{"compound": "amorphous Ta18.7Ti9.7Ba2.8O68.8", "method": "ML-r²SCAN", "remark": "a learned potential made the glass", "total dielectric constant (electronic + ionic)": 21.3}
{"compound": "amorphous Si71Y23Ca6 oxide", "method": "ML-r²SCAN", "remark": "a learned potential made the glass", "total dielectric constant (electronic + ionic)": 7.15}
{"compound": "amorphous zirconium-boron-carbon-hydrogen (38 at.% Zr, 27 at.% B, 15 at.% C and 20 at.% H, density 1.921 g/cm³)", "method": "ML-r²SCAN", "remark": "a learned potential made the glass", "total dielectric constant (electronic + ionic)": 15.9}
{"compound": "amorphous Ga28Zn11.3Sn2.5O58.2", "method": "ML-r²SCAN", "remark": "a learned potential made the glass", "total dielectric constant (electronic + ionic)": 12.0}
{"compound": "amorphous P22.9Y5.8Si1.8O69.5", "method": "ML-r²SCAN", "remark": "a learned potential made the glass", "total dielectric constant (electronic + ionic)": 5.98}
{"compound": "amorphous La14.6Ti13.4Al9.3O62.7", "method": "ML-r²SCAN", "remark": "a learned potential made the glass", "total dielectric constant (electronic + ionic)": 20.3}
{"compound": "amorphous Zn24.7In15.7Al4.5O55.1", "method": "ML-r²SCAN", "remark": "a learned potential made the glass", "total dielectric constant (electronic + ionic)": 13.5}
{"compound": "amorphous Hf84Mg11Ti5 oxide", "method": "ML-r²SCAN", "remark": "a learned potential made the glass", "total dielectric constant (electronic + ionic)": 19.1}
{"compound": "amorphous Ti12.1Ta12.1Nb6.1O69.7", "method": "ML-r²SCAN", "remark": "a learned potential made the glass", "total dielectric constant (electronic + ionic)": 23.7}
{"compound": "amorphous Si55Al22B13Zr10 oxynitride with 16% N", "method": "ML-r²SCAN", "remark": "a learned potential made the glass", "total dielectric constant (electronic + ionic)": 6.26}
{"compound": "amorphous Sr79Fe21 oxynitride with 46% N", "method": "ML-r²SCAN", "remark": "a learned potential made the glass", "total dielectric constant (electronic + ionic)": 14.8}
{"compound": "amorphous Al56Sc28Ta16 oxide", "method": "ML-r²SCAN", "remark": "a learned potential made the glass", "total dielectric constant (electronic + ionic)": 13.4}